According to ML-r2SCAN, the (1 0 0) surface of Au3(NO3)2(N3) in Cmc21, no. 36 (from the bulk band edges) has an E_vac − E_VBM of 6.7 eV.
At the ML-r2SCAN level, the (100) surface of Ca3AlN3 in Pnma (from the bulk band edges) shows an E_vac − E_VBM of 2.3 eV.
At the ML-HSE06 level, the Rb3AsS4 (0 1 0) surface in Pmn21, no. 31 (from the bulk band edges) shows an E_vac − E_VBM of 4.7 eV.
According to ML-r2SCAN+U, the (0001) surface of MgWF6 in R-3 (from the bulk band edges) has an E_vac − E_VBM of 7.3 eV.
At the ML-HSE06 level, the Mg2H3CPO3Cl2 (0 1 -1) surface in P-1, no. 2 (from the bulk band edges) shows an E_vac − E_VBM of 8.2 eV.
According to ML-HSE06, the K2NaLiSiO4 (1 1 0) surface in Cmc21, no. 36 (from the bulk band edges) has an E_vac − E_VBM of 4.6 eV.
At the ML-r2SCAN level, the ZnLu2O4 (1 1 1) surface in Fd-3m, no. 227 (from the bulk band edges) shows an E_vac − E_VBM of 4.1 eV.
According to ML-r2SCAN, the (010) surface of BaAuOF in Cmme (from the bulk band edges) has an E_vac − E_VBM of 4.3 eV.
At the ML-HSE06 level, the Tl3GaCu4Ge3PbSe16 (1 0 2) surface in I-42m, no. 121 (from the bulk band edges) shows an E_vac − E_VBM of 5.7 eV.
According to ML-HSE06, the Ca4Al6O12Se (1 0 0) surface in I-43m, no. 217 (from the bulk band edges) has an E_vac − E_VBM of 6.5 eV.
At the ML-r2SCAN+U level, the SrZnCo2F8 (0 1 1) surface in P2/m, no. 10 (from the bulk band edges) shows an E_vac − E_VBM of 6.9 eV.
At the ML-HSE06 level, the CsSn2I5 (1 0 2) surface in I4/mcm, no. 140 (from the bulk band edges) shows an E_vac − E_VBM of 6.0 eV.
At the ML-r2SCAN level, the Sr2Ir(OH)8 (0 1 0) surface in P21/c, no. 14 (from the bulk band edges) shows an E_vac − E_VBM of 4.1 eV.
At the ML-r2SCAN level, the (100) surface of CaZnO2 in Cmcm (from the bulk band edges) shows an E_vac − E_VBM of 5.1 eV.
According to ML-HSE06, the C26H31NO4 (1 0 -1) surface in P1, no. 1 (from the bulk band edges) has an E_vac − E_VBM of 5.7 eV.
At the ML-r2SCAN level, the (010) surface of Ba4SiN4 in P21/c (from the bulk band edges) shows an E_vac − E_VBM of 1.7 eV.
At the ML-HSE06 level, the (101) surface of C11H16O8 in P21 (from the bulk band edges) shows an E_vac − E_VBM of 7.2 eV.
According to ML-HSE06, the Sr2InF7 (0 0 1) surface in P21/c, no. 14 (from the bulk band edges) has an E_vac − E_VBM of 8.9 eV.
At the ML-HSE06 level, the Pb2ZnCrO6 (0 1 0) surface in P-1, no. 2 (from the bulk band edges) shows an E_vac − E_VBM of 6.8 eV.
According to ML-HSE06, the Ra2TaNbIn2O10 (0 1 0) surface in Imm2, no. 44 (from the bulk band edges) has an E_vac − E_VBM of 7.0 eV.
At the ML-HSE06 level, the In3GaN4 (1 0 0) surface in P-43m, no. 215 (from the bulk band edges) shows an E_vac − E_VBM of 5.2 eV.
According to ML-r2SCAN, the (112) surface of BeCa2AlO4F in I4/mcm (from the bulk band edges) has an E_vac − E_VBM of 4.8 eV.
According to ML-HSE06, the (100) surface of BaZnH4 in Cmcm (from the bulk band edges) has an E_vac − E_VBM of 5.2 eV.
At the ML-HSE06 level, the Hf3Ni4Bi2Sb2 (1 0 0) surface in I-42m, no. 121 (from the bulk band edges) shows an E_vac − E_VBM of 4.3 eV.